Surrogate-model predictions

{"compound": "Fm-3m HoS(100) on F-43m CdS(100)", "method": "surrogate r2SCAN+rVV10", "remark": "this method failed a lab check: work of separation", "work of separation [J/m²]": 1}
{"compound": "Fm-3m LuS(100) on P4/mmm MnIr(101)", "method": "surrogate r2SCAN+rVV10", "work of separation [J/m²]": 2.4}
{"compound": "orthorhombic calcium chloride (100)/tetragonal barium molybdate (001)", "method": "surrogate r2SCAN+rVV10", "work of separation [J/m²]": 0.5}
{"compound": "CsCl-type PrHg(111)/cubic MgSe2(100)", "method": "surrogate r2SCAN+rVV10", "remark": "this method failed a lab check: work of separation", "work of separation [J/m²]": 2.8}
{"compound": "I41md NbP(101) on Fd-3m CoCr2O4(110)", "method": "surrogate r2SCAN+rVV10", "remark": "this method failed a lab check: work of separation", "work of separation [J/m²]": 2.7}
{"compound": "I4/mmm NbPd3(001) on Pnma PbCl2(100)", "method": "surrogate r2SCAN+rVV10", "remark": "this method failed a lab check: work of separation", "work of separation [J/m²]": 1.5}
{"compound": "cubic PtSn2(110)/fcc lead(100)", "method": "surrogate r2SCAN+rVV10", "work of separation [J/m²]": 1}
{"compound": "hexagonal cadmium selenide (11-20)/orthorhombic yttrium fluoride (101)", "method": "surrogate r2SCAN+rVV10", "work of separation [J/m²]": 0.4}
{"compound": "antifluorite diiridium phosphide (100)/hexagonal tungsten diselenide (0001)", "method": "surrogate r2SCAN+rVV10", "remark": "this method failed a lab check: work of separation", "work of separation [J/m²]": 1.7}
{"compound": "hexagonal technetium(0001)/trigonal gallium arsenate (0001)", "method": "surrogate r2SCAN+rVV10", "remark": "this method failed a lab check: work of separation", "work of separation [J/m²]": 2}
{"compound": "P42/mnm SnO2(110) on Pbam Pb3O4(100)", "method": "surrogate r2SCAN+rVV10", "work of separation [J/m²]": 1}
{"compound": "cubic cesium chloride (110)/tetragonal lanthanum oxytelluride (103)", "method": "surrogate r2SCAN+rVV10", "work of separation [J/m²]": 0.4}
{"compound": "Pt(001) on B-ended ScB2(0001) (aluminium diboride structure)", "method": "surrogate r2SCAN+rVV10", "remark": "this method has passed no lab check, and failed one on pairs that react", "work of separation [J/m²]": 5.1}
{"compound": "Fm-3m Ag(110) on Fm-3m AgCl(100)", "method": "surrogate r2SCAN+rVV10", "remark": "this method failed a lab check: work of separation", "work of separation [J/m²]": 1.2}
{"compound": "α-Al(100)/hexagonal molybdenum monocarbide (11-20)", "method": "surrogate r2SCAN+rVV10", "work of separation [J/m²]": 3.6}
{"compound": "fcc platinum(100)/chalcopyrite silver gallium telluride (103)", "method": "surrogate r2SCAN+rVV10", "remark": "this method failed a lab check: work of separation", "work of separation [J/m²]": 2.8}